* YPd4Ni7 (space group P-1), (011) surface: ML-DFT (r2SCAN) E_surf 1.77 J/m²
* Rh₃Te₄ (rhodium telluride) (space group C2/m): ML-DFT (r2SCAN) formation enthalpy -0.41 eV per atom
* amorphous In₀.₅₁Zn₀.₄Mg₀.₀₆Si₀.₀₃O₁.₂₈₅: ML-r²SCAN+rVV10 (remark: a learned potential made the glass) density 6.14 g/cc
* amorphous Fe51Al32P11Y6 oxide: ML-r²SCAN with HSE06's shift (remark: a learned potential made the glass; this method failed a lab check) predicted optical band gap (Tauc) 4.25 eV
* Pnnm PtGe2(010) on C2/c Y2SiO5(11-1): ML-r²SCAN+rVV10 (remark: this method failed a lab check) work of separation 1.02 J/m²
* amorphous As₁₄Ge₂₄Sb₁₇Te₄₅: ML-r²SCAN+rVV10 (remark: a learned potential made the glass) density 5.56 g/cc
* Mg₅InRh intermetallic (space group P4/mmm), (001) facet: ML-RPBE ΔE_H (RPBE) -0.12 eV
* Pb(111) on top of wolframite-type ZnWO₄(010): ML-r²SCAN+rVV10 (remark: this method failed a lab check) work of separation 0.42 J/m²
* Sr₄TaCu₃ intermetallic (space group Pmm2): ML-r²SCAN+rVV10 formation enthalpy 0.10 eV per atom
* Cmcm Ta₃N₅(110) grown on R3̄m AgInO₂(011̄2): ML-r²SCAN+rVV10 with HSE06 band edges hole barrier from Ta₃N₅ into AgInO₂ 0.40 eV
* LiNiH2 (space group P4/mmm): ML-DFT (PBEsol) shear modulus 68 GPa
* Br₂Cl₂PdTl₂ (space group Cmmm): ML-r²SCAN+rVV10 formation enthalpy -0.88 eV per atom
* NbPtGa (space group F-43m): ML-DFT (r2SCAN) static relative permittivity 29.2
* C2/c Y2MoO6(010) on R-3 MnTiO3(0001): ML-r²SCAN+rVV10 with HSE06 band edges hole barrier from Y₂MoO₆ into MnTiO₃ -1.34 eV
* TlCuPaTe3 (space group Cmcm): ML-r²SCAN+rVV10 conduction-band effective mass 5.2 m_e
* BiPtSi (space group C2/m), (100) facet: ML-DFT (r2SCAN) workfunction 4.11 eV
* In3AlN4 (space group Pm), Si on Al's site: ML-r²SCAN with HSE06 band edges (remark: further charges may be stable) ε(+/0) − Ev 1.46 eV
* La₀.₅Bi₀.₅Al₀.₇₅Sc₀.₂₅O₃/LaSc₀.₂₅Al₀.₇₅O₃ heterojunction on Ba₀.₅Ca₀.₅HfO₃(001): an ML model of a dielectric-dependent hybrid + spin-orbit coupling (remark: this method failed a lab check) electron barrier from La₀.₅Bi₀.₅Al₀.₇₅Sc₀.₂₅O₃ into LaAl₀.₇₅Sc₀.₂₅O₃ 1.48 eV
* CrRh/a-HfSiO₄ interface: ML-DFT (r2SCAN) (remark: a learned potential made the glass; this method failed a lab check) EWF 4.57 eV
* TiMn2Fe (space group F-43m), (210) surface: ML-RPBE ΔE_H (RPBE) -0.63 eV
* Ir₈Mo₅Pa₃S₃Se₅ (space group P2₁/c): ML-DFT (r2SCAN) predicted band gap 0.00 eV
* amorphous Ge₀.₉₂Al₀.₀₈OxNy (N/(N+O) = 0.31): ML-DFT (r2SCAN) (remark: a learned potential made the glass) E_form -1.64 eV per atom
* MgAl₁₁O₂₀ (magnesium aluminum oxide) (space group Pm): ML-r²SCAN+U effective mass of a hole (m*h) 5.7 m_e
* amorphous Hf86La14 oxynitride with 18% N: ML-r²SCAN+rVV10 (remark: a learned potential made the glass) modulus of elasticity 140 GPa